Estimated by a model fitted to DFT

F-43m BP(110) on P-3m1 SrMg2N2(0001) by estimated r2SCAN+rVV10 → work per unit area to separate the interface into two free surfaces 0.96 J/m2
Nb₂Se₃(10-1) deposited on ZrSi₂(010) by estimated r2SCAN+rVV10 → work per unit area to separate the interface into two free surfaces 1.78 J/m2